Machine-learning estimates, not calculations

ML-HSE run on wurtzite AlN [P63mc], Sn on Al's site next to Sr on Al's site finished: binding energy (positive if they attract) (Sn_Al(+1) + Sr_Al(0) → Sn_Al–Sr_Al(+1)) = 0.18 eV
ML-HSE run on rhombohedral lanthanum aluminium oxide [R3̄c], Mn–Y defect pair (Mnᵢ–Y_{Al}) finished: binding energy (positive if they attract) (Y_Al(0) + Mn_i(+1) → Y_Al–Mn_i(+1)) = 0.25 eV
ML-predicted HSE run on 4H-carborundum, O–Ti defect pair (Oᵢ–Ti_{C}) finished: binding energy (positive if they attract) (between neutral defects) = 1.11 eV
ML-estimated HSE run on diamond-cubic Ge [Fd-3m], Lu on Ge's site next to interstitial Na finished: binding energy (positive if they attract) (Fermi level at the valence band's top) = 0.44 eV
ML-estimated HSE run on monoclinic gallium sesquioxide, Sn–Ga defect pair (Sn_{Ga}–Ga_{O}) finished: binding energy (positive if they attract) (Ga_O(+3) + Sn_Ga(+1) → Ga_O–Sn_Ga(+4)) = -0.97 eV
surrogate HSE run on cubic boron monoarsenide, Ti–As defect pair (Ti_{B}–As_{B}) finished: binding energy (positive if they attract) (As_B(+1) + Ti_B(+1) → As_B–Ti_B(+2)) = -0.06 eV
estimated HSE run on B4 zinc monoxide, Zr–Al defect pair (Zr_{Zn}–Al_{Zn}) finished: binding energy (positive if they attract) (Fermi level at the valence band's top) = -0.87 eV
ML-estimated HSE run on diamond cubic Si [Fd-3m], K on Si's site next to interstitial Si finished: binding energy (positive if they attract) (K_Si(-1) + Si_i(+2) → K_Si–Si_i(+1)) = 3.31 eV
estimated HSE run on low quartz (silicon(IV) oxide), Na–Be defect pair (Naᵢ–Be_{Si}) finished: binding energy (positive if they attract) (Fermi level at the valence band's top) = 0.31 eV
ML-estimated HSE run on bixbyite diindium trioxide [Ia3̄], La–Be defect pair (La_{In}–Be_{In}) finished: binding energy (positive if they attract) (between neutral defects) = 0.58 eV
surrogate HSE run on zircon-type hafnium(IV) silicate, Ni–Ta defect pair (Niᵢ–Ta_{Si}) finished: binding energy (positive if they attract) (between neutral defects) = 0.85 eV
ML-HSE run on zincblende indium monophosphide, Si–La defect pair (Si_{In}–La_{In}) finished: binding energy (positive if they attract) (between neutral defects) = 0.15 eV
estimated HSE run on monoclinic HfO2 [P21/c], B on Hf's site next to Y on Hf's site finished: binding energy (positive if they attract) (Fermi level at the host's own trapped hole's level) = 1.15 eV
surrogate HSE run on A-type lanthanum sesquioxide, K–As defect pair (K_{La}–As_{La}) finished: binding energy (positive if they attract) (As_La(-2) + K_La(-2) → As_La–K_La(-4)) = -0.11 eV
estimated HSE run on wurtzite GaN [P63mc], Hf on Ga's site next to a vacancy of N finished: binding energy (positive if they attract) (Hf_Ga(+1) + v_N(0) → Hf_Ga–v_N(+1)) = 0.38 eV
ML-estimated HSE run on beta-trisilicon tetranitride [P6₃/m], vanadium interstitial defect paired with a P dopant on a N site finished: binding energy (positive if they attract) (P_N(0) + vanadium_i(0) → P_N–vanadium_i(0)) = 0.83 eV
ML-HSE run on cubic gallium monoarsenide, Cl–Cl defect pair (Clᵢ–Cl_{As}) finished: binding energy (positive if they attract) (Fermi level at the valence band's top) = 0.13 eV
ML-HSE run on zincblende gallium monophosphide [F4̄3m], Fe–Br defect pair (Feᵢ–Br_{P}) finished: binding energy (positive if they attract) (Br_P(+2) + Fe_i(+1) → Br_P–Fe_i(+3)) = -0.82 eV
surrogate HSE run on monoclinic hafnium zirconate (HfZrO₄) [Pc], Zn–Y defect pair (Zn_{Hf}–Y_{Hf}), an ordered alloy finished: binding energy (positive if they attract) (Fermi level at the conduction band's bottom) = -0.35 eV
ML-predicted HSE run on monoclinic zirconium(IV) oxide, vacancy–B defect pair (Va_{O}–B_{Zr}) finished: binding energy (positive if they attract) (B_Zr(-2) + v_O(-1) → B_Zr–v_O(-3)) = 0.7 eV
surrogate HSE run on cubic Sc2O3 [Ia-3], Ca on Sc's site next to Nb on Sc's site finished: binding energy (positive if they attract) (Ca_Sc(0) + Nb_Sc(+2) → Ca_Sc–Nb_Sc(+2)) = 0.21 eV
ML-predicted HSE run on zinc-blende ZnS [F-43m], Ta on Zn's site next to a vacancy of Zn finished: binding energy (positive if they attract) (Ta_Zn(+1) + v_Zn(-2) → Ta_Zn–v_Zn(-1)) = 1.01 eV
ML-predicted HSE run on zincblende cadmium(II) telluride [F4̄3m], vacancy–Ag defect pair (Va_{Cd}–Ag_{Cd}) finished: binding energy (positive if they attract) (Fermi level at mid-gap) = -0.2 eV
ML-predicted HSE run on tetragonal SrTiO3 [I4/mcm], Zn on Sr's site next to interstitial Ni finished: binding energy (positive if they attract) (Zn_Sr(0) + Ni_i(+1) → Zn_Sr–Ni_i(+1)) = 0.7 eV